Machine-learning estimates, not calculations

rutile RuO$_{2}$(110)/orthorhombic W$_{2}$C(111) was studied in ML-r2SCAN+rVV10, where its work of separation equals 4.1 J/m².

Within ML-r2SCAN+rVV10, rock-salt PaN(111)/B2 VTc(110) is found to have a work of separation of 4.4 J/m².

half-Heusler YNiSb(110)/ferroelectric orthorhombic ZrO$_{2}$(110) was studied in ML-r2SCAN+rVV10, where its work of separation equals 1.8 J/m².

Within ML-r2SCAN+rVV10, orthorhombic PdSi(101)/cubic FeNi$_{3}$(111) is found to have a work of separation of 3.5 J/m².